formula & symmetry & theory & result \\
\hline
Ce$_2$AlVO$_6$ & Pmmn & ML-r2SCAN+U & magnon band width 47 meV \\
Ge$_5$Te$_4$S & I4/mmm & ML-r2SCAN+rVV10 & reflectance at the dip 70.4 % \\